Hf0.84Ga0.16 glass / ML-r²SCAN+rVV10 (remark: a learned potential made the glass) / formation energy: -0.06 eV/atom